# ML estimates for materials that may not exist (not first-principles results)

formula & theory & remark & Schottky barrier to the conduction band [eV] \\
\hline
Immm Nb3B4(001) on P-4m2 Ga2AsP(001) [zincblende (100)] & ML-r2SCAN+rVV10 with HSE06 band edges & this method failed a lab check & 1.11 \\
rhombohedral Pt3Te4(0001)/anti-K2NiF4-type Ca4Bi2O(001) interface & ML-r2SCAN+rVV10 with HSE06 band edges & this method failed a lab check & 1.27 \\
I4/mmm Gd2BiO2(001) on P42/nmc Zn3P2(001) & ML-r2SCAN+rVV10 with HSE06 band edges & this method failed a lab check; 4f levels left out & 0.74 \\
hexagonal Zr(10-10)/orthorhombic Gd3GaO6(110) interface & ML-r2SCAN+rVV10 with HSE06 band edges & this method failed a lab check; 4f levels left out & 1.28 \\
tetragonal TiAl(101)/rhombohedral ZnTiO3(10-14) interface & ML-r2SCAN+rVV10 with HSE06 band edges & this method failed a lab check & 0.80 \\
Pm-3m NbO(110) on P-6m2 GaSe(0001) & ML-r2SCAN+rVV10 with HSE06 band edges & this method failed a lab check & 0.37 \\
tetragonal MoSi2(110)/chalcopyrite CaGeN2(001) interface & ML-r2SCAN+rVV10 with HSE06 band edges & this method failed a lab check & 2.11 \\
monoclinic Nb2Se(100)/stannite-type Ag2ZnSnS4(110) interface & ML-r2SCAN+rVV10 with HSE06 band edges & this method failed a lab check & 0.27 \\
trigonal ZrTe2(0001)/orthorhombic RuAs2(001) interface & ML-r2SCAN+rVV10 with HSE06 band edges & this method failed a lab check & 0.64 \\
β-DyH2(111)/hexagonal SrIn2P2(0001) interface & ML-r2SCAN+rVV10 with HSE06 band edges & this method failed a lab check; 4f levels left out & 0.82 \\
hexagonal CrSb(10-10)/orthorhombic Sb2S3(100) interface & ML-r2SCAN+rVV10 with HSE06 band edges & this method failed a lab check & 0.59 \\
P4/nmm HfSiS(001) on R-3m Ba3Nb2O8(01-12), fit 2 & ML-r2SCAN+rVV10 with HSE06 band edges & this method failed a lab check & 2.58 \\
P6/mmm NbAu2(11-20) on I41/amd TiO2(112) & ML-r2SCAN+rVV10 with HSE06 band edges & this method failed a lab check & 0.29 \\
body-centered cubic Ta(110)/cubic ZnO(100) interface, fit 2 & ML-r2SCAN+rVV10 with HSE06 band edges & this method failed a lab check & -0.30 \\
fcc Cu(111)/B3 AlSb(111)B interface, fit 2 & ML-r2SCAN+rVV10 with HSE06 band edges & this method failed a lab check & 1.04 \\
tetragonal TiAlN2(001) [rock salt (100)]/L-Mg2NF(101) interface & ML-r2SCAN+rVV10 with HSE06 band edges & this method failed a lab check & 0.41 \\